Machine-learning estimates, not calculations

When H at an interstitial site in the first coordination shell of Ag on the Zn sublattice in InGaZnO4 [P2/m] (an ordered alloy) is calculated with estimated HSE06, the binding energy for E_F pinned at mid-gap is 0.77 eV.

When S occupying one N site paired with Ta occupying one Al site at nearest-neighbour distance in wurtzite AlN is calculated with estimated HSE06 (remark: shallow levels aren't counted), the ε(0/-1) − E_V is 4.9 eV.

When Sc substituting for Ga next to a Cu interstitial in wurtzite GaN is calculated with surrogate HSE06, the reaction energy gain for Sc_Ga(0) + Cu_i(-1) → Sc_Ga–Cu_i(-1) is 0.45 eV.

When S substituting for O with Mn substituting for Ga as its nearest neighbour in β-Ga2O3 [C2/m] is calculated with surrogate HSE06, the binding energy (positive if they attract) (between neutral defects) is 0.14 eV.